A fitted model's guesses for known or invented materials (not first-principles results).

| Crystal | Symmetry | Case | Method | Result |
|---|---|---|---|---|
| InO2 | #160 | - | ML-r²SCAN | net magnetization 0.001 μB/atom |
| Zn2Au2Pt3 | #12 | - | ML-r²SCAN | interband imaginary permittivity ε″ at 5 eV 6.12 |
| CaGa3Si6Ir9Pd2 | Imm2 | - | ML-r²SCAN | log-log slope of magnetic moment versus volume 2.78 |
| CuPd2TlH | Pmmm | - | ML-r²SCAN | magnitude of the spin polarisation of the Fermi-level density of states 2.8 % |
| Cu2GeO4 | Pnma | - | ML-r²SCAN | birefringence 0.240 |
| film of palladium silicide (10-10) (P-62m) on germanium telluride (111) (Fm-3m) | - | - | ML-r2SCAN+rVV10 | interface dipole barrier 0.19 eV |
| CaRb2H4 | #139 | - | ML-r²SCAN | optical reflectivity at photon energies below Eg 0.0634 |
| double perovskite TaLaCa2O6 | - | evaluated at temperature T = 300 K | ML-r²SCAN | isochoric volumetric heat capacity 2.42 MJ/(m³ K) |